Machine-learning estimates, not calculations

formula, symmetry, case, theory, migration barrier [eV]
molybdenum, No. 229, "Mo-vacancy-assisted migration of Mo-site Cd, bcc", surrogate r²SCAN, 1.59
silicon nitride, No. 176, "migration of the Mg interstitial, β-phase, q=0", ML-predicted r²SCAN, 0.35